| crystal | functional | remark | interface separation energy [J m⁻²] |
|---|---|---|---|
| I4/mmm In(001) on I4/mmm TiIn3(101), fit 4 | ML-r2SCAN+rVV10 | this method failed a lab check | 1.7 |
| cubic ZrRu (100) deposited on α-Ge₃N₄ (101̄0) | ML-r2SCAN+rVV10 | this method failed a lab check | 3.9 |
| orthorhombic AuSn₄ (010) deposited on monoclinic zirconia (110) | ML-r2SCAN+rVV10 | this method failed a lab check | 0.7 |
| α-Co₂Si (100) deposited on orthorhombic perovskite barium titanate (100) | ML-r2SCAN+rVV10 | this method failed a lab check | 2.7 |